Estimated by a model fitted to DFT

estimated r2SCAN gives As interstitial migration in monoclinic hafnium oxide in P2<sub>1</sub>/c, #14 (q = +1) a migration barrier of 2.77 eV.